# Surrogate-model predictions for materials that may not exist (not first-principles results)

ML-HSE06 with spin–orbit coupling run on In0.1875Ga0.8125As–Si0.0625Ge0.9375 heterointerface, strained to Si (001) (remark: this method failed a lab check) finished: conduction band lineup (Si0.0625Ge0.9375 measured from In0.1875Ga0.8125As) = 0.13 eV
ML-HSE06 with spin–orbit coupling run on Al0.8125Ga0.1875P–Al0.8125Ga0.1875As0.25P0.75 heterointerface, strained to GaAs (001) (remark: this method failed a lab check) finished: conduction band lineup (Al0.8125Ga0.1875As0.25P0.75 measured from Al0.8125Ga0.1875P) = 0.09 eV
ML-HSE06 with spin–orbit coupling run on InAs0.5625P0.4375–In0.6875Al0.3125As heterointerface, strained to InP (001) (remark: this method failed a lab check) finished: conduction band lineup (In0.6875Al0.3125As measured from InAs0.5625P0.4375) = 0.23 eV
ML-HSE06 with spin–orbit coupling run on In0.9375Ga0.0625As–Cd0.75Mg0.25S heterointerface, strained to GaSb (001) (remark: this method failed a lab check) finished: conduction band lineup (Cd0.75Mg0.25S measured from In0.9375Ga0.0625As) = 0.64 eV
ML-HSE06 with spin–orbit coupling run on magnesium sulfide–GaAs0.75Sb0.25 heterointerface, strained to GaAs (110) (remark: this method failed a lab check) finished: conduction band lineup (GaAs0.75Sb0.25 measured from MgS) = -0.48 eV
ML-HSE06 with spin–orbit coupling run on Hg0.5625Mg0.4375S–In0.4375Al0.3125Ga0.25P heterointerface, strained to GaAs (001) (remark: this method failed a lab check) finished: conduction band lineup (In0.4375Al0.3125Ga0.25P measured from Hg0.5625Mg0.4375S) = 1.00 eV
ML-HSE06 with spin–orbit coupling run on In0.0625Al0.8125Ga0.125As/In0.625Ga0.375P on GaAs(001) (remark: this method failed a lab check) finished: conduction band lineup (In0.625Ga0.375P measured from In0.0625Al0.8125Ga0.125As) = -0.19 eV
ML-HSE06 with spin–orbit coupling run on Al0.1875Ga0.8125As–In0.25Al0.3125Ga0.4375As heterointerface, strained to Si0.625Ge0.375 (001) (remark: this method failed a lab check) finished: conduction band lineup (In0.25Al0.3125Ga0.4375As measured from Al0.1875Ga0.8125As) = -0.05 eV
ML-HSE06 with spin–orbit coupling run on GaAs0.3125Sb0.6875–aluminum arsenide heterointerface, strained to Ge (110) (remark: this method failed a lab check) finished: conduction band lineup (AlAs measured from GaAs0.3125Sb0.6875) = 0.05 eV
ML-HSE06 with spin–orbit coupling run on In0.6875Al0.3125As0.3125Sb0.6875–In0.5Al0.5As0.3125Sb0.6875 heterointerface, strained to InP (001) (remark: this method failed a lab check) finished: conduction band lineup (In0.5Al0.5As0.3125Sb0.6875 measured from In0.6875Al0.3125As0.3125Sb0.6875) = 0.20 eV
ML-HSE06 with spin–orbit coupling run on In0.6875Al0.3125As0.9375Sb0.0625–In0.125Al0.875As heterointerface, strained to GaAs0.8125Sb0.1875 (001) (remark: this method failed a lab check) finished: conduction band lineup (In0.125Al0.875As measured from In0.6875Al0.3125As0.9375Sb0.0625) = 0.46 eV
ML-HSE06 with spin–orbit coupling run on magnesium sulfide–In0.5Al0.5P heterointerface, strained to In0.3125Al0.6875P (001) (remark: this method failed a lab check) finished: conduction band lineup (In0.5Al0.5P measured from MgS) = -0.36 eV